Output of a DFT surrogate for materials that may not exist

a-B₀.₅₁Ge₀.₄₉O₁.₇₄₅ by ML-r2SCAN with HSE06's shift (remark: a learned potential made the glass; this method failed a lab check) → predicted optical band gap (Tauc) 5.87 eV
a-Hf₀.₃₈Zr₀.₂₄Al₀.₂₂Sr₀.₁₆O₁.₇₃ by ML-r2SCAN with HSE06's shift (remark: a learned potential made the glass; this method failed a lab check) → predicted optical band gap (Tauc) 5.45 eV
amorphous 26.5Nb₂O₅–25Al₂O₃–25.8HfO₂–22.7TiO₂ (mol%) by ML-r2SCAN with HSE06's shift (remark: a learned potential made the glass; this method failed a lab check) → predicted optical band gap (Tauc) 4.26 eV
a-S₃₃Se₄₈Si₁₉ by ML-r2SCAN with HSE06's shift (remark: a learned potential made the glass; this method failed a lab check) → predicted optical band gap (Tauc) 1.95 eV
a-AlHfOxNy (Al:Hf = 67:33, O:N = 51:49) by ML-r2SCAN with HSE06's shift (remark: a learned potential made the glass; this method failed a lab check) → predicted optical band gap (Tauc) 3.89 eV
amorphous Al71Mo29 oxynitride with 25% N by ML-r2SCAN with HSE06's shift (remark: a learned potential made the glass; this method failed a lab check) → predicted optical band gap (Tauc) 3.54 eV
amorphous S33Ge33Te34 by ML-r2SCAN with HSE06's shift (remark: a learned potential made the glass; this method failed a lab check) → predicted optical band gap (Tauc) 0.88 eV
amorphous Nb50Si27Bi23 oxide by ML-r2SCAN with HSE06's shift (remark: a learned potential made the glass; this method failed a lab check) → predicted optical band gap (Tauc) 4.14 eV
a-S₃₉Se₄₅Si₁₆ by ML-r2SCAN with HSE06's shift (remark: a learned potential made the glass; this method failed a lab check) → predicted optical band gap (Tauc) 1.89 eV
a-HfZrOxNy (Hf:Zr = 67:33, O:N = 82:18) by ML-r2SCAN with HSE06's shift (remark: a learned potential made the glass; this method failed a lab check) → predicted optical band gap (Tauc) 3.84 eV
amorphous Hf78Zr17Al5 oxynitride with 34% N by ML-r2SCAN with HSE06's shift (remark: a learned potential made the glass; this method failed a lab check) → predicted optical band gap (Tauc) 3.49 eV
a-As₂₁Se₃₉Te₄₀ by ML-r2SCAN with HSE06's shift (remark: a learned potential made the glass; this method failed a lab check) → predicted optical band gap (Tauc) 0.87 eV
amorphous Te86Ta9Si5 oxide by ML-r2SCAN with HSE06's shift (remark: a learned potential made the glass; this method failed a lab check) → predicted optical band gap (Tauc) 3.61 eV
a-La₀.₄₁Ta₀.₃Al₀.₂₉O₁.₈ by ML-r2SCAN with HSE06's shift (remark: a learned potential made the glass; this method failed a lab check) → predicted optical band gap (Tauc) 5.23 eV
a-Ga₁₁Se₆₆Si₂₃ by ML-r2SCAN with HSE06's shift (remark: a learned potential made the glass; this method failed a lab check) → predicted optical band gap (Tauc) 2.22 eV
a-Se₂₂Si₃₂Te₄₆ by ML-r2SCAN with HSE06's shift (remark: a learned potential made the glass; this method failed a lab check) → predicted optical band gap (Tauc) 1.40 eV